Surrogate-model predictions

| crystal | space group | case | method | remark | result |
|---|---|---|---|---|---|
| 4H-SiC | P63mc | Al on C's site next to interstitial O | ML-hybrid DFT (HSE06) | shallow levels aren't counted | (+2/+3) triple donor level above the valence band 0.22 eV |
| baddeleyite-type HfO2 | - | Li–Ni complex (Li(i)–Ni(i)) | estimated hybrid DFT (HSE06) | - | pairing energy for Fermi energy at mid-gap (energy released on pairing) -0.13 eV |
| corundum (Al2O3) | - | Y–Cr complex (Y(Al)–Cr(i)) | ML-predicted hybrid DFT (HSE06) | - | pairing energy for Y(Al)^0 + Cr(i)^+3 -> (Y(Al)–Cr(i))^+3 (energy released on pairing) 0.25 eV |